# Machine-learning estimates for known or invented materials

[ML-PBE0] V₄Ag₂AsPO₁₆ (P3̄m1): estimated energy gap = 3.70 eV
[ML-DD-RSH-CAM with spin-orbit coupling] YBi₂₃Ge₂O₄₀ (P4₁2₁2): estimated energy gap = 3.58 eV
[ML-hybrid DFT (HSE06)] K₃Np₂PuTe₆ (C2/m): estimated energy gap = 1.47 eV
[ML-hybrid DFT (HSE06)] CaAc₂O₅ (Pbca): estimated energy gap = 5.05 eV
[ML-hybrid DFT (HSE06)] Ra₄ThPt₂SnO₁₂ (P6₃mc): estimated energy gap = 4.00 eV
[ML-hybrid DFT (HSE06)] NaCaLaMoO₆ (R3m): estimated energy gap = 3.91 eV
[ML-hybrid DFT (HSE06)] LaOSe (I4/mmm): estimated energy gap = 1.58 eV
[ML-hybrid DFT (HSE06)] TlHS (P4₂mc): estimated energy gap = 1.74 eV
[ML-hybrid DFT (HSE06)] Bi2Sn2O7 (Fd-3m): estimated energy gap = 3.86 eV
[ML-HSEsol] La₈InAl₇O₂₄ (Pm3̄m): estimated energy gap = 4.95 eV
[ML-GW (G₀W₀@r²SCAN)] Al9Cr2Cd8In3O32 (P21): estimated energy gap = 3.47 eV
[ML-hybrid DFT (HSE06)] AgUPO₆ (P2₁/c): estimated energy gap = 3.43 eV
[ML-G0W0 with spin-orbit coupling] lutetium pyrosilicate (Lu₂Si₂O₇) (P2₁/c): estimated energy gap = 7.73 eV
[ML-hybrid DFT (HSE06)] Tl4CaCdO8 (R3m): estimated energy gap = 0.80 eV
[ML-hybrid DFT (HSE06)] Mo₄MnTaO₈ (Cmmm): estimated energy gap = 1.58 eV
[ML-hybrid DFT (HSE06)] AgBiN3 (Pn-3): estimated energy gap = 0.00 eV